Predictions of a model fitted to DFT for possibly hypothetical materials.

With ML-r2SCAN, we obtain for BaCaGa7Cu [I4/m] a density ρ of 5.9 g cm⁻³.
With ML-r2SCAN, we obtain for intermetallic ZrZn2 [Imma] a density ρ of 7.2 g cm⁻³.
With ML-r2SCANh, we obtain for double perovskite Sr2DyTaO6 a density ρ of 7.3 g cm⁻³.
With ML-r2SCAN+U+rVV10, we obtain for Fr2MnCl6 (francium manganese chloride) [Fm-3m] a density ρ of 4.3 g cm⁻³.